These calculated values have been blurred a little, so none is exact

Within approximate HSE, interstitial fluorine next to gallium incorporated on the silicon sublattice (F_i–Ga_Si) in 4H-CSi is found to have a binding energy Eb (energy cost of separating the pair) for Fermi level at the conduction band minimum of -0.42 eV. An oxygen divacancy (V_O–V_O) in monoclinic HfO2 was studied in approximate HSE, where its binding energy Eb (energy cost of separating the pair) for (V_O–V_O)′′ from V_O′ + V_O′ equals 0.39 eV. Within approximate HSE, titanium incorporated on the gallium sublattice next to carbon incorporated on the oxygen sublattice (Ti_Ga–C_O) in β-Ga2O3 (C2/m) is found to have a binding energy Eb (energy cost of separating the pair) for (C_O–Ti_Ga)^{•} from C_O^{×} + Ti_Ga^{•} of 0 eV.